Estimates for ideal, clean interfaces

| Formula | Theory | Remark | W_sep [J m⁻²] |
|---|---|---|---|
| film of cubic LaRu2(110) on cubic YIr2(100) | ML-r2SCAN+rVV10 | - | 3.6 |
| film of orthorhombic PtSi(100) on orthorhombic Nb2C(100) | ML-r2SCAN+rVV10 | - | 3.7 |
| Al3Sc(111) on PdSi(011) (MnP structure) | ML-r2SCAN+rVV10 | this method has passed no lab check, and failed one on pairs that react | 2.6 |
| P42/mnm IrO2(100) on Fm-3m NaH(100) | ML-r2SCAN+rVV10 | this method failed a lab check: work of separation | 0.9 |
| Fm-3m Co2MnGe(110) on Fm-3m Ag(110) | ML-r2SCAN+rVV10 | - | 2.5 |
| film of tetragonal AlInP2(001) [zincblende (100)] on tetragonal ScVO4(101) | ML-r2SCAN+rVV10 | - | 0.9 |
| film of B2 HoMg(110) on orthorhombic AlGaN2(010) [wurtzite (10-10)] | ML-r2SCAN+rVV10 | this method failed a lab check: work of separation | 2.8 |
| film of cubic V3Si(110) on monoclinic Ga2Se3(010) | ML-r2SCAN+rVV10 | this method failed a lab check: work of separation | 3.3 |
| film of hexagonal CdSe(10-10) on hexagonal LaSeF(0001) | ML-r2SCAN+rVV10 | - | 0.8 |
| film of trigonal SiTe2(0001) on monoclinic Y2Si2O7(110) | ML-r2SCAN+rVV10 | this method failed a lab check: work of separation | 0.4 |
| film of tetragonal CdZnTe2(100) [zincblende (110)] on tetragonal HgCdTe2(112) [zincblende (110)] | ML-r2SCAN+rVV10 | - | 0.8 |
| P4/nmm LaOF(001) on Pm-3m BaZrO3(100) | ML-r2SCAN+rVV10 | - | 1.7 |